{"formula": "KBS4O14", "sg": "P21/c", "xc": "ML-r2SCAN shifted to the HSE06 gap", "Abbe number": 83}
{"formula": "CrB2O4", "sg": "Pbam", "xc": "ML-r2SCAN+U shifted to the HSE06 gap", "Abbe number": 47.6}
{"formula": "SnKRbBr4", "sg": "P21/m", "xc": "ML-r2SCAN+U+rVV10 shifted to the HSE06 gap", "Abbe number": 15.8}
{"formula": "Ga2CdO2S2", "sg": "Cccm", "xc": "ML-r2SCAN+rVV10 shifted to the HSE06 gap", "Abbe number": 17.8}
{"formula": "Ho4GaSbS9", "sg": "Aea2", "xc": "ML-r2SCAN shifted to the HSE06 gap", "Abbe number": 10.9}
{"formula": "Li2CdMnF8", "sg": "C2/m", "xc": "ML-r2SCAN+U shifted to the HSE06 gap", "Abbe number": 34.7}
{"formula": "RbLiBi8W4Se6O20", "sg": "P3m1", "xc": "ML-r2SCAN shifted to the HSE06 gap+SOC", "Abbe number": 8.8}
{"formula": "Ca4(HF2)(PF6)3F4", "sg": "P-1", "xc": "ML-r2SCAN shifted to the HSE06 gap", "Abbe number": 125}